# Machine-learning estimates

## Ba₂CuGe₆ in Amm2
ML-r2SCAN results
interband contribution to ε2 at 5 eV: 7.33

## Zr9In3NiMo6Ir3 in Cmm2
ML-r2SCAN results
interband contribution to ε2 at 5 eV: 11.8

## Fe₂NiSe in I4/mmm
ML-r2SCAN results
interband contribution to ε2 at 5 eV: 6.13

## Sr₂Cu₂Sn in Immm
ML-r2SCAN results
interband contribution to ε2 at 5 eV: 4.91

## YHfAlSn2 in Cmmm
ML-r2SCAN results
interband contribution to ε2 at 5 eV: 10.6

## AuInSb in C2
ML-r²SCAN+rVV10 results
interband contribution to ε2 at 5 eV: 5.02

## ScCu₂In in P6₃/mmc
ML-r2SCAN results
interband contribution to ε2 at 5 eV: 8.9

## Ni5Al7 in C2/m
ML-r2SCAN results
interband contribution to ε2 at 5 eV: 10.9

## Ba₂Mg₉Sn₆PtAu in P3̄m1
ML-r2SCAN results
interband contribution to ε2 at 5 eV: 4.95

## PuSc₂ in R3̄m
ML-r2SCAN results
interband contribution to ε2 at 5 eV: 5.44

## In₂TiO₂ in C2/m
ML-r2SCAN results
interband contribution to ε2 at 5 eV: 4.19

## Sr₂Zn₁₂Al₅ in R3̄m
ML-r2SCAN results
interband contribution to ε2 at 5 eV: 3.27

## ThRuZnIn in Pmmm
ML-r2SCAN results
interband contribution to ε2 at 5 eV: 10.0

## Y₃Ni₂C₇ in Cmmm
ML-r2SCAN results
interband contribution to ε2 at 5 eV: 5.33

## YPt₂CrO₈ in Cmmm
ML-r2SCAN results
interband contribution to ε2 at 5 eV: 6.73

## Sc₅Al₃ in C2/m
ML-r2SCAN results
interband contribution to ε2 at 5 eV: 7.36

## PrRhPt in P3̄m1
ML-r2SCAN results
interband contribution to ε2 at 5 eV: 8.6

## RuAl₃Ge₂ in Pbcn
ML-r2SCAN results
interband contribution to ε2 at 5 eV: 13.5

## Ni5Pt in P-62m
ML-r2SCAN results
interband contribution to ε2 at 5 eV: 5.18

## Ba₂Te₂Se₅ in Imma
ML-r²SCAN+rVV10 results
interband contribution to ε2 at 5 eV: 5.05

## Hf5Ru6Ga in Immm
ML-r2SCAN results
interband contribution to ε2 at 5 eV: 16.0

## Ta₃PdC in Cmcm
ML-r2SCAN results
interband contribution to ε2 at 5 eV: 11.3

## Nb₄Bi₅Hg in P4/mmm
ML-r2SCAN results
interband contribution to ε2 at 5 eV: 10.6

## YRuPd₂B in P4/mmm
ML-r2SCAN results
interband contribution to ε2 at 5 eV: 7.98

## YRu₂PbC in Immm
ML-r2SCAN results
interband contribution to ε2 at 5 eV: 9.3

## Ta₂MoSi in P4₂/n
ML-r2SCAN results
interband contribution to ε2 at 5 eV: 12.0

## Y₃MgBi₅ in P6₃/mcm
ML-r²SCAN+rVV10 results
interband contribution to ε2 at 5 eV: 8.02

## LaZnCuB₂ in P4/nmm
ML-r2SCAN results
interband contribution to ε2 at 5 eV: 8.12

## Ta₅Co in Cmmm
ML-r2SCAN results
interband contribution to ε2 at 5 eV: 13.6

## Sc₂RuCu in P4/mmm
ML-r2SCAN results
interband contribution to ε2 at 5 eV: 10.4

## SrPtGaFe₃ in Cmm2
ML-r2SCAN results
interband contribution to ε2 at 5 eV: 5.82

## Zn₆Sn₂Bi in C2/m
ML-r2SCAN results
interband contribution to ε2 at 5 eV: 2.57